According to ML-r2SCAN+rVV10 with HSE06 band edges, lithium triborate (100)/c-BN(110) has a valence-band edge of the film above that of the substrate of -2.43 eV.
According to ML-HSE06 on a learned potential's paths, nitrogen vacancy (V_N) diffusion in Gd2(CN2)NI [Cmmm, no. 65] (ion charge: -3, path: the easiest) has an activation barrier for hopping of 1.01 eV.
At the ML-r2SCAN level, KRb2Ca3Dy3Se9 [Cmc21] shows a r2SCAN-BTE orientationally averaged lattice thermal conductivity at 300 K in the isotopically pure limit of 1.73 W m-1 K-1.
According to ML-r2SCAN+rVV10, a-B0.42Al0.26Hf0.21Ge0.11O1.66 (remark: a learned potential made the glass) has a Young's modulus of 87 GPa.
At the ML-r2SCAN level, a neutral oxygen-site vacancy (VO) in NaO [P21/c, no. 14] (O-rich conditions) shows an E_f of 1.03 eV.
At the ML-PBEsol level, Ce3Bi3S4O4 (10-1) [Pm, no. 6] shows a surface energy σ of 0.50 J/m².
At the ML-r2SCAN level, Al2GaPN4 [I-4, no. 82] (300 K) shows a lattice thermal conductivity without isotope scattering of 87 W m-1 K-1.
According to ML-r2SCAN, ScAl3CoMo2Ru3 (11-1) [P1, no. 1] has a surface energy σ of 2.44 J/m².
According to ML-r2SCAN+rVV10 with HSE06 band edges, cadmium cyanamide (01-12)/Ba2ZrO4(001) has a valence-band edge of the film above that of the substrate of 0.51 eV.
At the ML-r2SCAN level, Mn2O [I4/mmm, no. 139] shows an estimated band gap of 0.00 eV.
According to ML-r2SCAN+rVV10 with HSE06 band edges, BaAgSb(10-12)/monoclinic bismuth vanadate (11-1), coincidence cell 2 has a valence-band edge of the film above that of the substrate of 3.24 eV.
According to ML-r2SCAN+rVV10, a niobium diantimonide (20-1)/magnesium germanium arsenide (110) stack (remark: this method failed a lab check) has a work of separation of 0.93 J/m².